Learned estimates of DFT results for known or invented materials.

crystal; symmetry; system; functional; remark; result
NaS4TmZr; P-1; -; ML-HSE; 4f levels left out; estimated VBM–CBM gap 2.41 eV
Fe3MgRh4; R-3m; -; ML-r²SCAN; -; plasma frequency ωp 4.47 eV
CaVSbO6; P-31c; neutral V vacancy, V-rich; ML-r²SCAN; -; defect formation enthalpy ΔHf 13.07 eV
Bi4S3; Im-3m; -; ML-r²SCAN+rVV10, quasi-harmonic to first order; -; average linear CTE at room temperature (r2SCAN) 18.1 10⁻⁶/K
In0.125Al0.875As0.75P0.25/In0.4375Ga0.5625P heterojunction, (110) orientation, at the in-plane lattice constant of Ge; -; -; ML-HSE06 with spin–orbit coupling; this method failed a lab check; valence-band offset (In0.125Al0.875As0.75P0.25 minus In0.4375Ga0.5625P) -0.06 eV
NbNiSe3; P2_1/m; -; ML-r²SCAN+rVV10; -; formation energy per atom -0.69 eV/atom
amorphous 62Al2O3·38Nb2O5; -; -; ML-r²SCAN with HSE06's shift; "a learned potential made the glass; this method failed a lab check"; estimated Tauc gap 4.38 eV
F7LiSrZr; Pnma; -; ML-r²SCAN; -; average electron effective mass 21.0 m_0
amorphous Zr22Te61Se17; -; -; ML-r²SCAN+rVV10; a learned potential made the glass; mass per unit volume 5.37 g cm⁻³
Si0.0625Ge0.9375/Si0.75Ge0.25 heterojunction, (001) orientation, at the in-plane lattice constant of Si; -; -; ML-HSE06 with spin–orbit coupling; this method failed a lab check; valence-band offset (Si0.0625Ge0.9375 minus Si0.75Ge0.25) 0.73 eV
monolayer BiOCl on NiTe2; -; -; ML-r²SCAN+rVV10 with HSE06 band edges; this method failed a lab check; ΦBn -0.01 eV
amorphous Zn56Fe25W7Si12; -; -; ML-r²SCAN; a learned potential made the glass; per-atom formation energy 0.15 eV/atom
Y6PuO12; R-3; -; ML-r²SCAN+U; -; formation energy per atom -3.74 eV/atom
Be3Al2Ga2N6; P4/mbm; -; ML-r²SCANh; -; high-frequency relative permittivity 4.51
Pd5Se2Ta2; C2/m; -; ML-r²SCAN; -; plasma frequency ωp 2.47 eV
CeNpS3; Pnma; -; ML-r²SCAN; without LO-TO splitting; maximum zone-center phonon frequency (no LO-TO splitting) 312 cm^-1